tetragonal PbPtNi3O3 (I-4m2) by ML-DFT (r2SCAN) -> vibrational free energy (200 K) 29.6 meV/atom
tetragonal Nb2YbP2 (I4/mmm) by ML-DFT (r2SCAN) -> vibrational free energy (200 K) 20.9 meV/atom